Neural-network predictions for known or invented materials (not first-principles results):

[ML-r2SCAN+rVV10 with HSE06 band edges] hexagonal MoS2(0001)/MgAl2C2(0001) heterojunction: valence offset (film less substrate) = -0.8 eV
[ML-r2SCAN+rVV10 with HSE06 band edges] PtAs2(100)/SnO2(101) heterojunction: valence offset (film less substrate) = 2.4 eV
[ML-r2SCAN+rVV10 with HSE06 band edges] Ca3WO6(10-1)/HfS3(001) heterojunction, fit 2: valence offset (film less substrate) = -0.7 eV
[ML-r2SCAN+rVV10 with HSE06 band edges] Zr3GeO8(001)/MgTi2O5(110) heterojunction: valence offset (film less substrate) = -0.2 eV
[ML-r2SCAN+rVV10 with HSE06 band edges] Cu3TaTe4(100)/HfS2(0001) heterojunction: valence offset (film less substrate) = 1.4 eV
[ML-r2SCAN+rVV10 with HSE06 band edges] LiAlSi(100)/orthorhombic CaSnO3(010) heterojunction: valence offset (film less substrate) = 3.8 eV
[ML-r2SCAN+rVV10 with HSE06 band edges] AgAlS2(110)/MgGeP2(001) heterojunction: valence offset (film less substrate) = -0.8 eV
[ML-r2SCAN+rVV10 with HSE06 band edges] RaF2(111)/ZnAs(100) heterojunction: valence offset (film less substrate) = -4.8 eV
[ML-r2SCAN+rVV10 with HSE06 band edges] KYS2(0001)/SrCaGe(001) heterojunction: valence offset (film less substrate) = -2.7 eV
[ML-r2SCAN+rVV10 with HSE06 band edges] Fm-3m Li3Sb(100) on F-43m BeSe(110): valence offset (film less substrate) = 2.5 eV
[ML-r2SCAN+rVV10 with HSE06 band edges] P63mc CdS(11-20) on R3m InGaZnO4(11-20): valence offset (film less substrate) = 0.9 eV
[ML-r2SCAN+rVV10 with HSE06 band edges] PbS(110)/BiTaO4(010) heterojunction: valence offset (film less substrate) = 2.4 eV